Estimates, from a fitted model

For the model, the Cr-V-Au compound Cr$_{0.9}$V$_{0.1}$Au$_{4}$ gets an ML-estimated volume per atom of 16.40 Å³.

The ML-estimated volume per atom of Zn2FePt is generally given as 13.80 Å³ per atom.

For the Pr-Sn-Nb compound PrSnNb: ML-estimated atomic volume Ω ≈ 25 Å³

So the ML-estimated volume per atom of Ni2CrGa is 12.2 Å³.

HfK2PbSe4 is known to have a room-temperature ML-estimated volume per atom of 29 Å³.

If I recall correctly, Ru$_{3}$Ag$_{2}$Li$_{3}$K$_{2}$F$_{24}$ has an ML-estimated mean atomic volume of 13.42 Å³.

In the case of Tl$_{2}$NdTiP$_{3}$O$_{12}$, the room-temperature ML-estimated volume per atom is 15.6 Å³.

Chapter 3 focuses on F6I3In, with an ML-estimated mean atomic volume of 20 Å³.